Provenance: each value below was estimated by a machine-learned model emulating the named method, and none was calculated or measured. Some random noise has been added.

Within ML-r²SCAN, the segregation energy (best interface site versus semiconductor bulk, negative values favour pile-up) for In substituting for Ge at the boundary between Ge (001) and a film of YSb (remark: an idealized interface) comes to -0.5 eV.
Estimated interfacial dopant segregation energy for the Al-on-Si substitution at an interface site in the ZrSi2/Si (110) stack (remark: an idealized interface) (ML-r²SCAN): about -0.9 eV.
ML-r²SCAN bulk-to-interface segregation energy for the Pd interstitial at the junction of PdGe and Ge (111) (remark: an idealized interface): -1.82 eV.
The minimum segregation energy (interface minus semiconductor interior, at the most favourable site) for an extra Ru atom between lattice sites at the interface that Si (110) forms with Sb (remark: an idealized interface), according to ML-r²SCAN, is -0.73 eV.
The best-site segregation energy that ML-r²SCAN assigns to the Ga_Ge substitutional defect located at the Ge (001)/Lu3Si5 boundary (remark: an idealized interface) is -1.0 eV.
